zircon-type CaCrO₄ / ML-HSE06, on the structure from r²SCAN / electronic permittivity in HSE06 3.30
amorphous Si₀.₉₂La₀.₀₈OxNy (N/(N+O) = 0.22) / ML-r²SCAN+rVV10 (remark: a learned potential made the glass) / Young's modulus 97 GPa
GaV₂O₆(IO₃) (space group Pbcm, #57), point defect v(O) / ML-DD-RSH-CAM (remark: further charges may be stable) / transition level above valence band (0/-1) 3.77 eV
K₂CO₃ (space group Pnma, #62) / ML-DFT-r2SCAN / electron effective mass 0.62 electron masses
Cd₀.₈₇₅Hg₀.₁₂₅Te/Mg₀.₃₁₂₅Cd₀.₆₈₇₅Te heterostructure, pseudomorphic on CdTe(001) / ML-HSE06 with spin–orbit coupling (remark: this method failed a lab check) / electron barrier from the first layer into the second 0.45 eV
Au3RuBiSiO2F (space group P4/nmm) / ML-r²SCAN+rVV10 / estimated band gap 0.00 eV
Tm₂₁Cu₆Rh₈Au₂ (space group Pmmm, #47) / ML-DFT-r2SCAN / formation energy -0.66 eV per atom
Cr4TeSeO10 (space group P-1) / ML-DFT-HSE06 / estimated band gap 2.39 eV
ZrGe2 on AlGaAs2(110) / ML-DFT-r2SCAN / interface energy 0.65 J/m²
Ba3Yb2O5Te (space group P4/mmm) / ML-r²SCAN+U (remark: without LO-TO splitting) / highest zone-center phonon 600 cm⁻¹
KRb₄La₂YS₈ (space group Cm, #8) / ML-r²SCAN and r²SCAN+rVV10 / static dielectric constant 10.1
BaGaTaO₅ (space group C2/c, #15), point defect F(O) / ML-r²SCAN with HSE06 band edges (remark: further charges may be stable) / transition level above valence band (+1/0) 4.67 eV
amorphous Hf69Ti21La10 oxide / ML-r²SCAN+rVV10 (remark: a learned potential made the glass) / density 8.07 g/cm³
CuAuTe4 (space group P21/m) / ML-DFT-r2SCAN (remark: without LO-TO splitting) / highest zone-center phonon 182 cm⁻¹
a-SiO₂/a-HfO₂ (oxide layer: 75% Be + 25% Ta) / ML-DFT-r2SCAN (remark: a learned potential made the glass; this method failed a lab check; the HfO2 is largely crystalline) / threshold shift 0.103 V
I4₁/a BaWO₄(112) covered by P6₃/mmc Nd(0001), coincidence cell 3 / ML-r²SCAN+rVV10 (remark: this method failed a lab check) / work of separation 1.32 J/m²